Surrogate-model predictions

estimated HSE06 run on diamond, O substituting for C paired with Sc replacing a C atom finished: defect-pair binding energy for O_C(0) + Sc_C(-1) → O_C–Sc_C(-1) = 4.32 eV
ML-estimated HSE06 run on θ-Al2O3, Hf atom occupying an Al site paired with Y on the Al site (remark: shallow levels aren't counted) finished: position of the 0/-1 level above the VBM = 5.56 eV
surrogate HSE06 run on cubic GaP, vacancy of Ga next to interstitial C (remark: shallow levels aren't counted) finished: 0/-1 level relative to the VBM = 0.75 eV
ML-HSE06 run on zinc-blende GaAs, single Zn atom replacing Ga directly beside Mo at a site normally held by Ga finished: pair binding energy (Mo_Ga(+2) + Zn_Ga(-1) → Mo_Ga–Zn_Ga(+1)) = 0.55 eV
ML-estimated r2SCAN run on HfO2 [Pca21], N(i) with charge +3, polar orthorhombic finished: rate-limiting migration barrier = 0.93 eV
estimated HSE06 run on CuAu-I ordered InGaAs2, nearest-neighbour pair of Ag substituting for Ga and O occupying one As site, an ordered alloy finished: energy lowering upon pairing, Ag_Ga(-1) + O_As(+1) → Ag_Ga–O_As(0) = 1.08 eV
estimated r2SCAN run on quartz-type GeO2, Cr interstitial [+4] finished: diffusion barrier = 1.09 eV
surrogate HSE06 run on quartz (SiO2) [P3221], beryllium atom at an interstitial site next to an extra, interstitial hydrogen atom (remark: shallow levels aren't counted) finished: +1/-1 ionization level above the VBM = 6.79 eV
ML-HSE06 run on rock-salt MgO, P_O–V_O pair carrying total charge -1 finished: activation energy for migration = 4.99 eV
ML-estimated HSE06 run on monoclinic ZrO2 [P21/c], Li in place of one Zr atom paired with a Lu atom occupying a Zr site finished: charge-conserving binding energy for Li_Zr(0) + Lu_Zr(-1) → Li_Zr–Lu_Zr(-1) = 0.54 eV
ML-estimated HSE06 run on germanium, substitutional Co on the Ge sublattice next to a Ga atom occupying a Ge site finished: binding energy of the -1 complex = 0.09 eV
surrogate HSE06 run on zinc-blende SiGe, Ru on Si's site next to a vacancy of Ge, an ordered alloy finished: binding energy of the complex formed via Ru_Si(0) + v_Ge(-2) → Ru_Si–v_Ge(-2) = 2.09 eV
surrogate HSE06 run on hafnon (HfSiO4), In at a Hf site next to interstitial Ni finished: binding energy (positive if they attract) (In_Hf(-1) + Ni_i(0) → In_Hf–Ni_i(-1)) = 0.27 eV
estimated HSE06 run on β-Si3N4 [P63/m], Lu_Si-Li_i pair finished: defect-pair binding energy for Lu_Si(-1) + Li_i(+1) → Lu_Si–Li_i(0) = 0.97 eV
ML-estimated HSE06 run on 4H-SiC, S in place of one C atom beside Pd in place of one Si atom finished: binding energy (positive if they attract) (Pd_Si(-2) + S_C(+2) → Pd_Si–S_C(0)) = 2.77 eV
ML-predicted HSE06 run on wurtzite GaN, 1NN complex of Re substituting for Ga with B occupying one Ga site finished: binding energy for B_Ga(0) + Re_Ga(+1) → B_Ga–Re_Ga(+1) = 0.25 eV
estimated HSE06 run on zinc-blende CdTe [F-43m], Ag on Cd's site next to Na on Cd's site finished: stabilization energy of the pair in Ag_Cd(0) + Na_Cd(-1) → Ag_Cd–Na_Cd(-1) = 0.07 eV
ML-HSE06 run on h-BN [P63/mmc], Na on B's site next to Si on B's site (remark: shallow levels aren't counted) finished: ε(-1/-2) above the valence band maximum = 4.97 eV
ML-estimated HSE06 run on crystalline InGaZnO4, with Ga and Zn ordered in rows, tungsten in place of one gallium atom next to a gallium atom at an interstitial site (remark: shallow levels aren't counted) finished: thermodynamic charge transition level (+4/+3) from the valence band = 1.93 eV
ML-estimated HSE06 run on zircon, ZrSiO4, nearest-neighbour configuration of W substituting for Zr and Sr on the Zr sublattice (remark: shallow levels aren't counted) finished: -1/-2 thermodynamic level (from VBM) = 4.53 eV
ML-estimated HSE06 run on wurtzite BeO, 1NN complex of the F_O substitutional defect with a single C interstitial finished: binding energy (positive if they attract) (F_O(+1) + C_i(+1) → F_O–C_i(+2)) = -0.04 eV
ML-predicted r2SCAN run on zinc-blende AlAs, interstitially diffusing Ge with charge 0 finished: activation energy for migration = 0.91 eV
estimated r2SCAN run on WSe2 [P63/mmc], Cr_int in charge state 0, bulk 2H finished: migration energy = 0.98 eV
ML-estimated HSE06 run on zinc-blende GaSb [F-43m], nearest-neighbor pair of yttrium substituting for gallium and an Y_Ga substitution finished: pair binding energy at total charge 0 = -0.09 eV